Machine-learning estimates (not first-principles results)

formula; method; remark; ρ [g/cm³]
amorphous magnesium silicon oxide (Mg0.52Si0.48O1.48); ML-r²SCAN+rVV10; a learned potential made the glass; 2.77